# Output of a DFT surrogate for real and hypothetical materials (not first-principles results)

formula  theory  remark  electron barrier [eV]
Ti$_3$Ir on GaSb (001)  ML-r²SCAN with HSE06 band edges  this method failed a lab check  0.39